Compound  Theory  Specific interfacial energy [J/m²]
RuO2 on AlGaN2(10-10)  ML-r²SCAN  -0.32
Zr2Ga/ZnTe(110) contact  ML-r²SCAN  0.33